NbAl2Ni9 (space group P4/mmm) by ML-r2SCAN -> formation energy E_f calculated with spin–orbit coupling (SOC) -0.4 eV per atom